Compound	Space group	Case	Theory	Remark	Result
MnSiN2	Pna21	-	ML-DFT-r2SCAN	-	E_form -1.0 eV atom⁻¹
amorphous Te-Nb-Al-O (cation ratio Te:Nb:Al = 70:26:4)	-	-	ML-DFT-r2SCAN	a learned potential made the glass	dielectric constant κ (static) 24
bcc Nb	-	Ag at infinite dilution	ML-DFT-r2SCAN	-	heat of solution ΔH_sol from the pure element 0.7 eV
CuMg2RhO6	R3	-	ML-DFT-r2SCAN	-	electron effective mass m* 2.3 m0
fcc Au	-	Ru at infinite dilution	ML-DFT-r2SCAN	-	heat of solution ΔH_sol from the pure element 1.4 eV
SrU2O4	Pbcm	C substituting for O (CO), optimal growth conditions for forming the defect	ML-r²SCAN with HSE06 band edges	further charges may be stable	E_form (E_F at midgap) 2.4 eV
Sr3As4O12Br2	R-3	-	ML-r²SCAN+rVV10	-	m_h* 3.2 m0
Cu6NbVTe8	P-42m	W substituting for vanadium (W_V), optimal growth conditions for forming the defect	ML-r²SCAN+rVV10 with HSE06 band edges	further charges may be stable	E_form (E_F at midgap) 0.4 eV
Mg3FeS4	P-43m	-	ML-DFT-HSE06	-	estimated electronic band gap 2.9 eV
amorphous Te-Ge-Ga (45 at.% Ge and 8 at.% Ga, balance Te)	-	-	ML-r²SCAN+D3	a learned potential made the glass	estimated band gap E_g excluding band-tail states 1.0 eV
wurtzite-derived Mg2PN3	-	-	ML-DFT-r2SCAN	-	ε_∞ (r2SCAN) 4.1
amorphous Si57La43 oxynitride with 22% N	-	-	ML-r²SCAN with HSE06's shift	a learned potential made the glass; this method failed a lab check	estimated Tauc gap energy E_T 4.8 eV
amorphous Ti0.8Hf0.2O2/InAs stack	-	-	ML-r²SCAN with hybrid band edges	a learned potential made the glass; this method failed a lab check	band offset CBM(Ti0.8Hf0.2O2) − CBM(InAs) 2.1 eV
BaCuSe2	P21/c	-	ML-r²SCAN+rVV10	-	E_form -1.2 eV atom⁻¹
Sc3MgIr2	P-3m1	-	ML-DFT-r2SCAN	-	shear elastic modulus 50 GPa
GaAs0.125P0.625Sb0.25/AlAs0.25Sb0.75 on GaP(001)	-	-	ML-HSE06 + spin-orbit coupling	this method failed a lab check	band offset CBM(AlAs0.25Sb0.75) − CBM(GaAs0.125P0.625Sb0.25) -0.6 eV
amorphous Sn-Mg-In-Ga-O (cation ratio Sn:Mg:In:Ga = 56:26:14:4)	-	-	ML-r²SCAN+rVV10	a learned potential made the glass	density ρ 6.0 g/cm^3
ZnCrAcF6	P1	-	ML-r²SCAN+U+rVV10	-	electron effective mass m* 1.5 m0
CsCdGaTe3	Cm	neutral Cs vacancy defect (VCs), Cs-rich conditions	ML-DFT-r2SCAN	-	ΔE_f 3.2 eV
BiAl0.75Ga0.25O3/KTaO3 interface on PrScO3(001)	-	-	an ML model of a dielectric-dependent hybrid + spin-orbit coupling	this method failed a lab check	band offset CBM(KTaO3) − CBM(BiAl0.75Ga0.25O3) 0.3 eV
BeCdTe2	I-42d	Cd self-interstitial (Cd_i)	ML-r²SCAN+rVV10 with HSE06 band edges	further charges may be stable	E(0/+1) - E_VBM 1.5 eV
MoGdAs3	C2/m	-	ML-DFT-HSE06	-	estimated electronic band gap 0.0 eV
Na2LiGdI6	C2	-	ML-r²SCAN+rVV10	-	bulk modulus B_0 14 GPa
YIr4Sn6(101) surface	I-42m	-	ML-r²SCAN+rVV10	-	surface energy γ 1.3 J m-2
NSnCl5(10-2) surface	P21/c	-	ML-DFT-r2SCAN	-	surface energy γ 0.0 J m-2
Al0.4375Ga0.5625P0.6875Sb0.3125/In0.0625Al0.4375Ga0.5As0.1875P0.8125 interface on GaAs(001)	-	-	ML-HSE06 + spin-orbit coupling	this method failed a lab check	band offset VBM(Al0.4375Ga0.5625P0.6875Sb0.3125) − VBM(In0.0625Al0.4375Ga0.5As0.1875P0.8125) 0.5 eV
In2O(SbO4)	P-1	In vacancy	ML-r²SCAN with HSE06 band edges	further charges may be stable	E(-1/0) - E_VBM 1.0 eV
β-Al0.5In0.5GaO3/β-Al0.5In0.25Ga1.25O3 interface on β-Al0.75Ga1.25O3(001)	-	-	an ML model of a dielectric-dependent hybrid + spin-orbit coupling	this method failed a lab check	band offset VBM(β-Al0.5In0.5GaO3) − VBM(β-Al0.5In0.25Ga1.25O3) 0.2 eV
Pb3Si2O7	P21/c	neutral Pb vacancy defect (VPb), Pb-rich conditions	ML-DFT-r2SCAN	-	ΔE_f 5.1 eV
C13H13V4O7P	P-1	-	ML-r²SCAN+rVV10	-	E_form -0.7 eV atom⁻¹
ErPtB4(211) surface	Pbam	-	ML-DFT-r2SCAN	-	surface energy γ 1.8 J m-2
Ru2Ta3C10	P21/c	neutral C vacancy defect (VC), C-rich conditions	ML-DFT-r2SCAN	-	ΔE_f 0.0 eV